ML estimates for known or invented materials:

## CdBeSe2 (Pna21, No. 33), Se-on-Cd antisite
ML-HSE06 hybrid DFT results
remark: further charges may be stable
transition level above valence band (+1/0): 0.59 eV